Estimates, from a fitted model

For each compound: ML-estimated index of refraction; ML-estimated volume per atom [Å^3]
La$_{0.7}$Y$_{0.2}$Nd$_{0.05}$Eu$_{0.05}$AlO$_3$ 2.03, 11.0
MgAlSiO4(OH) 1.66, 9.1
NaFe$_{1.4}$Sn$_{0.6}$O$_4$ 2.08, 11.8
Ta$_2$FeAgO$_7$ 2.33, 12.0
SrCl2H12Se6 1.88, 17.4
Na$_6$Zr$_5$TiO$_{15}$ 1.88, 13.1
K$_3$AgSe$_2$ 1.91, 35
Li$_{1.12}$Na$_{0.88}$BH$_4$ClO$_4$ 1.51, 10.2
Cl$_2$F$_6$N$_2$Zn 1.48, 17.0
Fe$_{0.7}$Zn$_{0.18}$Mg$_{0.02}$Co$_{0.1}$O$_2$H$_2$ 1.75, 8.4
GdSi$_4$MoH$_5$N$_2$O$_7$ 1.78, 12.2
AsH$_3$ 1.86, 14.8
Fe$_6$SeO$_{12}$ 2.39, 10.9
K$_2$Cu$_3$O$_4$ 2.15, 15.0
Rb$_2$AgBiCl$_6$ 1.94, 30
Lu$_5$P$_3$Se$_3$ (Pmm2, #25) 3.11, 24
LaAsH$_5$CO$_7$ 1.64, 11.0
Rb$_2$CaBr$_4$(H$_2$O)$_2$ 1.62, 22
Mg$_6$SiS$_8$ (Fm$\bar{3}$m, #225) 2.24, 18.9
Mn$_{0.2}$Zn$_{0.8}$Ga$_2$Se$_4$ 2.60, 24
Mg$_2$BiH$_8$O$_5$F$_5$ 1.58, 9.5
Sr(HO)2 1.58, 12.0
Ag$_2$Sr$_3$Se$_4$O$_{16}$ 1.72, 14.6
Sr6Cu11F34 1.49, 13.4
Ca$_3$Al$_2$Ti$_3$O$_{12}$ 2.05, 10.9
SmGa$_{0.05}$Al$_{0.95}$O$_3$ 2.02, 10.5
La$_3$Al$_5$O$_{12}$ 1.87, 12.2
Ba2Ce3I9Br4 2.00, 38
AlAgH$_2$CO$_5$ 1.69, 10.0
Ba0.06Sr0.94Er2O4 (Pnma) 1.95, 14.4
ScCO$_3$ 1.84, 10.8
Cs$_3$Li$_2$MgAu$_3$F$_{16}$ 1.53, 16.5